Estimated by a model fitted to DFT

P63/mmc La(0001) on P6222 TaGe2(0001) by ML-predicted r2SCAN+rVV10 => interface separation energy 2.81 J/m2
hexagonal Li3P(10-10) grown on orthorhombic AgCuS(010) by ML-predicted r2SCAN+rVV10 => interface separation energy 0.61 J/m2
cubic LuNiSb(110) grown on monoclinic TiS3(001) by ML-predicted r2SCAN+rVV10 => interface separation energy 1.36 J/m2
P63/mmc ZrNi3(10-11) on Fm-3m Al(111) by ML-predicted r2SCAN+rVV10 => interface separation energy 4.48 J/m2
β-DyH2(110) grown on Chevrel-phase Mo3Te4(10-11) by ML-predicted r2SCAN+rVV10 => interface separation energy 1.34 J/m2
face-centered cubic Pd(111) grown on A15 W(110) by ML-predicted r2SCAN+rVV10 => interface separation energy 5.28 J/m2
hexagonal Cr2AlC(10-10) grown on tetragonal CuInS2(101) by ML-predicted r2SCAN+rVV10 (remark: this method failed a lab check: work of separation) => interface separation energy 1.42 J/m2
Pna21 ZnCl2(010) on Fm-3m SrSe(100) by ML-predicted r2SCAN+rVV10 => interface separation energy 0.79 J/m2
P42/mmc PtS(101) on F-43m CdS(110) by ML-predicted r2SCAN+rVV10 => interface separation energy 0.85 J/m2
P4/mmm CoPt(101) on P63/mmc Er(0001) by ML-predicted r2SCAN+rVV10 => interface separation energy 4.24 J/m2
P-3m1 Ni2In3(01-11) on P42/mnm Ti2N(110) by ML-predicted r2SCAN+rVV10 => interface separation energy 3.11 J/m2
cubic NiAl(110) grown on cubic SrPd2(100) by ML-predicted r2SCAN+rVV10 => interface separation energy 2.61 J/m2
Cmcm ScGe2(010) on P63/mmc MoS2(0001) by ML-predicted r2SCAN+rVV10 (remark: this method failed a lab check: work of separation) => interface separation energy 1.19 J/m2
V(110) on MoSi2(101) by ML-predicted r2SCAN+rVV10 (remark: this method has passed no lab check, and failed one on pairs that react) => work of interfacial separation per unit area 4.59 J/m2
P-3m1 NiTe2(0001) on P42/mnm MoO2(101) by ML-predicted r2SCAN+rVV10 => interface separation energy 0.75 J/m2
tetragonal MoB(001) grown on hexagonal K3Bi(10-11) by ML-predicted r2SCAN+rVV10 (remark: this method failed a lab check: work of separation) => interface separation energy 0.93 J/m2
B2 YbIn(110) grown on hexagonal Dy(10-11) by ML-predicted r2SCAN+rVV10 => interface separation energy 1.87 J/m2
cubic BaZrO3(110) grown on cubic ZnAl2O4(110) by ML-predicted r2SCAN+rVV10 => interface separation energy 2.9 J/m2
P63/mcm Ti5Si3(10-11) on Cmcm DyCl3(010) by ML-predicted r2SCAN+rVV10 (remark: this method failed a lab check: work of separation) => interface separation energy 1.31 J/m2
Sc(0001) on Zr-terminated Zr2SnC(0001) by ML-predicted r2SCAN+rVV10 (remark: this method has passed no lab check, and failed one on pairs that react) => work of interfacial separation per unit area 3.03 J/m2
hexagonal Zr5Al3C(0001) grown on α-GaGeTe(0001) by ML-predicted r2SCAN+rVV10 (remark: this method failed a lab check: work of separation) => interface separation energy 1.46 J/m2
Im-3m Fe(110) on Fm-3m Ag(100) by ML-predicted r2SCAN+rVV10 => interface separation energy 2.83 J/m2
monoclinic CoGe(001) grown on B1 HoS(100) by ML-predicted r2SCAN+rVV10 => interface separation energy 2.35 J/m2
ζ-Fe2N-type V2C(110) grown on rhombohedral PdCoO2(0001) by ML-predicted r2SCAN+rVV10 => interface separation energy 5.73 J/m2